{"formula": "57.1SiO2-20Ta2O5-17.9La2O3-5Al2O3 glass (mol%)", "xc": "ML-DFT (r2SCAN)", "remark": "a learned potential made the glass", "formation energy [eV/atom]": -3.2}
{"formula": "Ge42S37Se21 glass", "xc": "ML-r2SCAN+D3", "remark": "a learned potential made the glass", "formation energy [eV/atom]": -0.2}
{"formula": "amorphous As42Al35Ba23 oxynitride with 16% N", "xc": "ML-DFT (r2SCAN)", "remark": "a learned potential made the glass", "formation energy [eV/atom]": -2.4}
{"formula": "Si0.48Sr0.29Ta0.23O1.26N0.376 glass", "xc": "ML-DFT (r2SCAN)", "remark": "a learned potential made the glass", "formation energy [eV/atom]": -2.6}
{"formula": "34.2La2O3-63SiO2-2.7Ta2O5 glass (mol%)", "xc": "ML-DFT (r2SCAN)", "remark": "a learned potential made the glass", "formation energy [eV/atom]": -3.4}
{"formula": "Si14Ge3Te44Se39 glass", "xc": "ML-r2SCAN+D3", "remark": "a learned potential made the glass", "formation energy [eV/atom]": -0.1}
{"formula": "58.2SiO2-21.3Y2O3-20.6Al2O3 glass (mol%)", "xc": "ML-DFT (r2SCAN)", "remark": "a learned potential made the glass", "formation energy [eV/atom]": -3.3}
{"formula": "amorphous Sb77Al23 oxynitride with 37% N", "xc": "ML-DFT (r2SCAN)", "remark": "a learned potential made the glass", "formation energy [eV/atom]": -1.4}
{"formula": "amorphous As49Al44La7 oxide", "xc": "ML-DFT (r2SCAN)", "remark": "a learned potential made the glass", "formation energy [eV/atom]": -2.6}
{"formula": "Ge27Sb5Te68 glass", "xc": "ML-r2SCAN+D3", "remark": "a learned potential made the glass", "formation energy [eV/atom]": 0.1}
{"formula": "amorphous Sb26Si19Se55", "xc": "ML-r2SCAN+D3", "remark": "a learned potential made the glass", "formation energy [eV/atom]": -0.2}
{"formula": "Si0.46Y0.37Al0.17O1.153N0.384 glass", "xc": "ML-DFT (r2SCAN)", "remark": "a learned potential made the glass", "formation energy [eV/atom]": -2.8}